This document contains no calculations or measurements, only machine-learned estimates of what each named method would give. Some random noise has been added.

For HfC(001) (rock salt structure) covered first with O at an areal density of 2.8 nm^-2 and then with Ag(001) (remark: not checked against measurements), we find the ML-predicted r2SCAN work of separation (relaxed, with the impurity staying on whichever surface gives the lower energy) to be 0.6 J/m2.
ML-predicted r2SCAN+rVV10 predicts the interfacial work of separation (both surfaces relaxed, impurity retained by the one that binds it more strongly) for Al-ended aluminium diboride-type AlB2(0001) covered first with F at a dose of 8.6e14 cm^-2 and then with In(101) (remark: this method has passed no lab check, and failed one on pairs that react) to be 0.6 J/m2.
The ML-predicted r2SCAN number for the work of separation (relaxed, with the impurity staying on whichever surface gives the lower energy) of an interface holding an amount of S equivalent to 0.44 ML between TiN(001) and α-MoB-type WB(112) (remark: not checked against measurements) is about 0.5 J/m2.
Within ML-predicted r2SCAN+rVV10, the relaxed interfacial work of separation for Pd(111) deposited over 5.0 atoms of Mg per square nanometre on Nb2O5(111) (B-type pentoxide structure) (remark: this method failed a lab check: a work of adhesion's change between two substrates) comes to 2.05 J/m².
According to ML-predicted r2SCAN, the impurity-modified work of separation for the Pb(001)/C40-type TaSi2(10-11) interface after the addition of B at an areal density of 12.6 nm^-2 (remark: not checked against measurements) equals about 0.6 J/m².
Question: For an overlayer of Cr(110) on sinoite-type Si2N2O(110) with 2.6 C atoms per square nanometre at the buried interface (remark: this method failed its lab check), what is the relaxed adhesion energy (work per area to split the interface, minimized over which surface keeps the impurity) in ML-predicted r2SCAN+rVV10? Answer: about 1.9 J/m2.
ML-predicted r2SCAN puts the interfacial work of separation for Cr(110) on baddeleyite-type HfO2(111) with 2.1 atoms of C per square nanometre where the two meet (remark: not checked against measurements) at about 1.8 J/m².
Modelling O-ended delafossite-type PdCoO2(0001) covered first with Si at an areal density of 5.8 nm^-2 and then with Fe(110) (remark: not checked against measurements) with ML-predicted r2SCAN, one finds that the relaxed interfacial work of separation is 3.1 J/m².
This section concerns Co(0001) in contact with rock salt-type TiN(110) across an interface containing P at 1/4 monolayer coverage (remark: not checked against measurements), whose relaxed separation work (lower of the values for leaving the impurity on the film or on the substrate) in ML-predicted r2SCAN is about 3.0 J/m2.
